Machine-learning estimates, not calculations

Within surrogate r2SCAN+rVV10, Re(0001) on GeO2(101) (rutile structure) (remark: this method failed a lab check: a work of adhesion's change between two substrates) is found to have an interfacial work of separation of 2.2 J/m².

Tl(0001)/TiB(210) (FeB structure) was studied in surrogate r2SCAN+rVV10 (remark: this method has passed no lab check, and failed one on pairs that react), where its interfacial work of separation equals 1.7 J/m².

Within surrogate r2SCAN+rVV10, Ta2Se3(10-1) covered by NbTe4(100) is found to have an interfacial work of separation of 0.4 J/m².

Within surrogate r2SCAN+rVV10, Li(110)/NbB(111) (CrB structure) (remark: this method has passed no lab check, and failed one on pairs that react) is found to have an interfacial work of separation of 2.2 J/m².

C2/m TaSb2(001) on P63mc AlN(10-10) was studied in surrogate r2SCAN+rVV10 (remark: this method failed a lab check: work of separation), where its interfacial work of separation equals 2.7 J/m².

Within surrogate r2SCAN+rVV10, Bi(01-12) covered by Zr5Si3(10-10) is found to have an interfacial work of separation of 2.4 J/m².

Within surrogate r2SCAN+rVV10, SnS2(0001) covered by PtSb(10-10) (remark: this method failed a lab check: work of separation) is found to have an interfacial work of separation of 0.3 J/m².

CoSn2(110) covered by FePd(101) was studied in surrogate r2SCAN+rVV10, where its interfacial work of separation equals 2.9 J/m².

NiMnSb(100) covered by Al(110) was studied in surrogate r2SCAN+rVV10, where its interfacial work of separation equals 3 J/m².

Within surrogate r2SCAN+rVV10, Si2N2O(110) covered by Mn5Ge3(10-10) (remark: this method failed a lab check: work of separation) is found to have an interfacial work of separation of 1.7 J/m².

Within surrogate r2SCAN+rVV10, Ba(110) on VSi2(11−21) (C40 structure) (remark: this method has passed no lab check, and failed one on pairs that react) is found to have an interfacial work of separation of 1.7 J/m².

Within surrogate r2SCAN+rVV10, Cd(0001)/SiO2(101) (α-cristobalite structure) (remark: this method failed a lab check: a work of adhesion's change between two substrates) is found to have an interfacial work of separation of 0.3 J/m².

Within surrogate r2SCAN+rVV10, YPt2(111) covered by TiB2(0001) is found to have an interfacial work of separation of 5.3 J/m².

Within surrogate r2SCAN+rVV10, Sb2TeSe2(0001) covered by SiO2(001) (P4_12_12) is found to have an interfacial work of separation of 0.6 J/m².

Within surrogate r2SCAN+rVV10, Ta2AlC(0001) covered by Pd13Te3(111) is found to have an interfacial work of separation of 4.6 J/m².

TiSi2(001) (Fddd) covered by Pd(111) was studied in surrogate r2SCAN+rVV10, where its interfacial work of separation equals 4.9 J/m².